Output of a DFT surrogate for real and hypothetical materials (not simulated directly)

- a-Ta2O5–SiO2–MgO (37.9 mol% Ta2O5, 46.9 mol% SiO2, 15.2 mol% MgO): ML-DFT-r2SCAN (remark: a learned potential made the glass) formation energy E_f -2.94 eV atom⁻¹
- Zr6Ti9V3Au2 (No. 174): ML-DFT-r2SCAN ω_p 1.70 eV
- amorphous Si11Te89: ML-r2SCAN with HSE06's shift (remark: a learned potential made the glass; this method failed a lab check) estimated Tauc gap 0.62 eV
- Mo6Zn2N (No. 139): ML-DFT-r2SCAN estimated E_g 0.00 eV
- amorphous Fe68B23Co9: ML-DFT-r2SCAN (remark: a learned potential made the glass) volumetric mass density 7.41 g/cc
- ZnCdSe (Zn fraction 0.375)/In0.4375Ga0.5625As0.875P0.125 heterostructure on a (001) Zn0.625Cd0.375Se substrate: ML-HSE06 with spin–orbit coupling (remark: this method failed a lab check) valence-band offset (first layer minus the second layer) -0.74 eV
- (10-1) Ti2WNiGe2 surface (No. 11): ML-r2SCAN+rVV10 WF 4.13 eV
- Ce2CoSe4 (P21): ML-DFT-r2SCAN high-frequency relative permittivity 10.1
- gudmundite (FeSbS), O substituting for S: ML-r2SCAN with HSE06 band edges (remark: further charges may be stable) charge-state transition level (1+/0) referenced to the VBM 0.59 eV
- a-Nb2O5–Ta2O5–GeO2 (43.4 mol% Nb2O5, 20.5 mol% Ta2O5, 36.1 mol% GeO2): ML-r2SCAN with HSE06's shift (remark: a learned potential made the glass; this method failed a lab check) estimated Tauc gap 4.35 eV
- In0.75Ga0.25As0.5Sb0.5/In0.4375Al0.5625As0.25Sb0.75 heterostructure on a (001) In0.3125Ga0.6875Sb substrate: ML-HSE06 with spin–orbit coupling (remark: this method failed a lab check) conduction-band offset (second layer minus the first layer) 0.80 eV
- face-centered cubic silver, Tl at infinite dilution: ML-DFT-r2SCAN enthalpy of dissolution of the solute from its elemental form 0.23 eV
- Fe2PtCu (No. 139): ML-r2SCAN, quasi-harmonic to first order α_V/3 at 300 K (r2SCAN) 12.2 ppm/°C
- (100) Al32Sb31F surface (No. 215): ML-r2SCAN+rVV10 specific surface energy 0.88 J/m²
- amorphous Si85Ca15 oxynitride with 5% N: ML-DFT-r2SCAN (remark: a learned potential made the glass) ε_s 5.42
- RbAl7Tl22SO25 (No. 176), T = 300 K: ML-DFT-r2SCAN monoisotopic lattice thermal conductivity 0.62 W/(m·K)